Estimates, from a fitted model

Each compound, then its ML-estimated shear modulus [gigapascals]
TiCu2 = 54
Ti3Nb3Co5 = 71
PbI4 (C2/c) = 5.5